| compound | space group | case | theory | remark | result |
|---|---|---|---|---|---|
| LiInGaAgSe4 | P312 | temperature: 300 | ML-r2SCAN meta-GGA | - | κL (avg., isotopically pure, 300 K, r2SCAN-BTE) 1.26 W/m-K |
| crystalline WZrC2/amorphous Al2O3 stack | - | - | ML-r2SCAN meta-GGA | a learned potential made the glass; this method failed a lab check | gate electrode EWF 3.86 eV |
| Ti5Zn4Ga2FeW6 | P3m1 | - | ML-r2SCAN meta-GGA | - | intrinsic resistivity at 300 K 75 μΩ·cm |
| Te in Cu at 650 K | - | - | ML-r2SCAN meta-GGA | - | ΔG_seg (bulk → GB) -0.94 eV |
| LiSi2 | R-3m | Si diffusion via vacancies, path: the easiest | ML-r²SCAN on a learned potential's paths | - | activation barrier for hopping 0.33 eV |
| Zn2SnSiAs4 | I-4 | at 300 K | ML-r2SCAN meta-GGA | - | κL (isotopically pure) 16.0 W/m-K |
| GeV2O7 | C2/c | - | ML-r²SCAN+rVV10 | - | κL (avg., isotopically pure, 300 K, r2SCAN-BTE) 7.5 W/m-K |
| NaLiUS3 | P2_1/m | S on the Li site (S(Li)), defect formation energy minimized over growth conditions | ML-r²SCAN+rVV10 with HSE06 band edges | further charges may be stable | formation energy (EF = Eg/2) 1.47 eV |
| ZrAg9Al2 | P4/mmm | - | ML-r2SCAN meta-GGA | - | modulus of rigidity 29.5 GPa |
| rock salt-structured BaO(001) covered by Ir(001) | - | - | ML-r²SCAN+rVV10 | this method failed a lab check | W_sep 1.41 J m-2 |
| SnTe (tin telluride) | Pnma | neutral Te vacancy defect (v(Te)), Te-rich regime | ML-r²SCAN+rVV10 | - | energy of formation 1.98 eV |
| film of PtBi on diamond(110) | - | - | ML-r²SCAN with HSE06 band edges | this method failed a lab check | Schottky barrier height for electrons 4.07 eV |
| P4_2/mcm AgTaF6(001)/Fm-3m BaTe(100) junction | - | - | ML-r²SCAN+rVV10 | this method failed a lab check | W_sep 0.80 J m-2 |
| non-crystalline (Ta2O5)0.44(Al2O3)0.284(SiO2)0.276 | - | - | ML-r²SCAN with HSE06's shift | a learned potential made the glass; this method failed a lab check | estimated Eg (Tauc) 4.93 eV |
| amorphous SiO2/HfO2 with an oxide layer of Cs | - | - | ML-r2SCAN meta-GGA | a learned potential made the glass; this method failed a lab check; the HfO2 is largely crystalline | threshold voltage shift ΔVth -2.185 V |
| PdGeSe3 | Cmc2_1 | - | ML-r²SCAN+rVV10 | - | valence-band hole effective mass 1.04 m_e |
| Mg2Al4TeAs4 | C2/m | neutral Al vacancy defect (v(Al)), Al-rich regime | ML-r2SCAN meta-GGA | - | energy of formation 1.27 eV |
| P-62m TaN(10-11)/I4/m Ga2Te5(100) junction | - | - | ML-r²SCAN+rVV10 | this method failed a lab check | W_sep 1.34 J m-2 |
| K3Rb8Fe(NO3)2(SO4)6·6H2O | R-3 | (0001) face | ML-r²SCAN+U+rVV10 | - | ionization potential (IP) 5.38 eV |
| Hf4ON | P-3m1 | - | ML-r2SCAN meta-GGA | - | intrinsic resistivity at 300 K 44.2 μΩ·cm |
| Li2Zn3Te7S5 | P-43m | - | ML-r²SCAN+rVV10 | - | static dielectric constant ε0 14.9 |
| Mg3Mn2Re15S3O36 | P-1 | - | ML-r²SCAN+U and HSE06 | - | static dielectric constant ε0 11.1 |
| monolayer ZrS2 on VS2 | - | - | ML-r²SCAN+rVV10 | - | rigid work of separation 0.25 J m-2 |
| NaV5Cr2O15 | C2 | - | ML-r²SCAN+U | - | valence-band hole effective mass 9.0 m_e |